Rough figures, taken from calculations and perturbed at random.

Method: approximate r²SCAN+rVV10; property: work of separation; structure: the In(101)–Sn-terminated Ti2SnC(0001) (211 MAX structure) interface; value: about 1.42 J/m².
If approximate r²SCAN (Ansatz, unrelaxed, k points: 4) is used for sample 3 of the Si/amorphous Ti0.50Si0.50 junction with Si replaced by B at site 2 of the film (neighbour shell of 4 Ti and 4 Si), the resulting shift of the electron barrier is 0.0 eV.
Checked the approximate PBE0 transition level above valence band (-2/-3) for a vacancy–C defect pair (v_Si–C_Si) in α-quartz SiO2 (P3_221) (remark: C_Si–v_Si(-2) has rearranged away from the named sites; the host may rearrange around C_Si–v_Si(-2); C_Si–v_Si(-2) may not be converged; C_Si–v_Si(-3) may not be converged; C_Si–v_Si can rearrange into a lower defect) and got 6.2 eV.
According to approximate HSE06, the transition level above valence band (-1/-2) for a F–F defect pair (F_O–F_O) in cubic Sc2O3 (Ia-3) equals 5.62 eV.
For a system consisting of As substituting for Si in the amorphous Ti0.50(Si,Ge)0.50 contact film on Si0.5Ge0.5 (site 7 with 7 Ti, 2 Ge and 1 Si neighbors, wide sample 3), the approximate HSE06 (Ansatz, unrelaxed) shift of the electron barrier is about -0.01 eV.
The approximate dielectric-dependent hybrid + SOC result for the electron barrier from the first layer into the second of SrSn0.5Ti0.5O3/AgTaO3, (001) orientation, at the in-plane lattice constant of PrScO3 (remark: this method failed a lab check: barrier for electrons) is -0.78 eV.
